# Output of a DFT surrogate for possibly hypothetical materials

Formula, Space group, Theory, Remark, Result
K2(OH)Br, #11, ML-r2SCAN meta-GGA, -, average electron effective mass 0.44 m0
"amorphous zinc aluminum silicon oxide (Al/(Zn+Al+Si) = 0.21, Si/(Zn+Al+Si) = 0.1)", -, ML-r²SCAN+rVV10, a learned potential made the glass, mass per unit volume 4.55 g cm⁻³